tetragonal BCo2NiSc (P4/mmm, no. 123), Co–B exchange defect, charge: 0 | ML-r²SCAN | E_f (close antisite pair) 2.23 eV
orthorhombic Ba2CuO3 (Immm, no. 71), Ba–Cu exchange defect, charge: 0 | ML-r²SCAN | E_f (close antisite pair) 4.16 eV
cubic Mg3Sn7 (Im-3m, no. 229), Sn–Mg exchange defect, charge: 0 | ML-r²SCAN | E_f (close antisite pair) 0.28 eV
Sr3Cu2O6 (R-3c), Cu and Sr on each other's sites, charge: 0 | ML-r2SCAN+U | E_f (close antisite pair) 3.22 eV
rhombohedral Bi3S4 (R-3m, no. 166), Bi–S exchange defect, charge: 0 | ML-r2SCAN+rVV10 | E_f (close antisite pair) 0.27 eV
Ca2Rh5SiGa2 (P4/mbm), Ga and Si on each other's sites, charge: 0 | ML-r²SCAN | E_f (close antisite pair) 0.36 eV
hexagonal CdMg2Se2Te (P63mc, no. 186), Mg–Se exchange defect, charge: 0 | ML-r2SCAN+rVV10 | E_f (close antisite pair) 6.01 eV
tetragonal NPdTiZr2 (P4/mmm, no. 123), Ti–Zr exchange defect, charge: 0 | ML-r²SCAN | E_f (close antisite pair) 0.64 eV